Approximate values from a learned model for known or invented materials:

ReGe [P213], (201) surface / ML-RPBE / adsorption energy of O by RPBE -0.35 eV
La5N4 [I4/m, #87], (001)-oriented surface / ML-RPBE / adsorption energy of OH by RPBE -2.09 eV
Mg2TiPd9 [P4/mmm], (001) surface / ML-RPBE / adsorption energy of H by RPBE -0.32 eV
AgCrIO6 [P-31c, #163], (0001)-oriented surface / ML-RPBE / adsorption energy of CO by RPBE -0.53 eV